## ordered Hg$_{0.5}$Zn$_{0.5}$S (space group P$\bar{4}$m2, tetragonal), Na at the Hg position, Δμ at the growth limit of lowest defect ΔH$_{f}$
ML-r2SCAN with HSE06 band edges results
remark: further charges may be stable
defect formation energy with E$_{F}$ halfway between the VBM and CBM: 0.5 eV

## Ho$_{2}$TeS$_{2}$ (space group P$\bar{3}$m1, trigonal), interstitial Na, Δμ at the growth limit of lowest defect ΔH$_{f}$
ML-r2SCAN+rVV10 with HSE06 band edges results
remark: further charges may be stable
defect formation energy with E$_{F}$ halfway between the VBM and CBM: 0.1 eV